ML-r2SCAN predicts that the Nb_Ni + Ni_Nb antisite pair in orthorhombic NbNi16 [Cmcm, no. 63] (charge: 0) has a formation energy of a close antisite pair of 1.09 eV. ML-r2SCAN gives Ge and Y on each other's sites in LaY7Ge16 [C2/m] (charge: 0) a formation energy of a close antisite pair of 2.57 eV. ML-r2SCAN gives Al and Sn on each other's sites in Sr10Al5In5Sn2 [Fmmm] (charge: 0) a formation energy of a close antisite pair of 0.39 eV. ML-r2SCAN predicts that the Zn_N + N_Zn antisite pair in orthorhombic ZnN3 [Immm, no. 71] (charge: 0) has a formation energy of a close antisite pair of 2.94 eV.